Output of a DFT surrogate for known or invented materials (not simulated directly)

ML-r²SCAN with HSE06's shift run on amorphous 43.9SiO2-19.4Bi2O3-27.1HfO2-9.7Sc2O3 (mol%) (remark: a learned potential made the glass; this method failed a lab check) finished: refractive index at 633 nm = 2.00